1. Y7Al7Ag2Au6 (C2/m): ML-r2SCAN αs (opaque sample) 42.1 %
2. LaNi4Sn12 (Im-3): ML-r2SCAN αs (opaque sample) 32.7 %
3. Fe2RuZnCu (P4/mmm): ML-r2SCAN αs (opaque sample) 38.3 %
4. YZr2N2 (Immm): ML-r2SCAN αs (opaque sample) 51.6 %
5. La2Cu4AuSn3 (P-4m2): ML-r2SCAN αs (opaque sample) 42.2 %
6. Ba9Y8Zr2Ag8 (Immm): ML-r2SCAN αs (opaque sample) 42.8 %
7. HoTi8Ni2O13 (P-3m1): ML-r2SCAN+U αs (opaque sample) 64.7 %
8. Pd4InSb (C2/m): ML-r2SCAN αs (opaque sample) 34.9 %
9. SrScSb2 (P4/mmm): ML-r2SCAN αs (opaque sample) 50.9 %
10. Y6Mg23S (Fm-3m): ML-r2SCAN αs (opaque sample) 30.2 %
11. La6PdTe5 (C2/m): ML-r2SCAN+rVV10 αs (opaque sample) 59.8 %
12. Y8MgZn2IrPd4 (R-3m): ML-r2SCAN αs (opaque sample) 41.5 %